A fitted model's guesses for real and hypothetical materials:

With ML-r2SCAN, we obtain for the amorphous SiO2/HfO2 interface modified by an oxide layer of 75 at.% Zr and 25 at.% Sr on a cation basis (remark: a learned potential made the glass; this method failed a lab check; the HfO2 is largely crystalline) a threshold voltage shift of -0.42 V.
Calculations on GaHfF7 (P2_1/c) with ML-r2SCAN yield a hole effective mass mh* of 16 m0.
Calculations on SrZr2Ni2BiSb2 (P3m1) with ML-r2SCAN yield an incompressibility of 83 GPa.
With ML-r2SCAN, we obtain for the (100) surface of Na2CuAsS4 (I-4) a surface energy σ of 0.3 J/m2.
Calculations on largely disordered Ba3Ir deposited on amorphous Al2O3 with ML-r2SCAN (remark: a learned potential made the glass; this method failed a lab check) yield an EWF of 3.1 eV.
With ML-r2SCAN+rVV10 with HSE06 band edges, we obtain for the orthorhombic Al4CO4(010)/ilmenite-type CaSnO3(0001) heterojunction a VBO (film relative to the substrate) of -1.4 eV.
Calculations on amorphous Zr55Ti39Mo6 oxide with ML-r2SCAN+rVV10 (remark: a learned potential made the glass) yield a Young's modulus (Y) of 128 GPa.
Calculations on a Nd2BiTe(0 1 0) slab (Cmcm) with ML-r2SCAN+rVV10 yield a surface energy σ of 0.6 J/m2.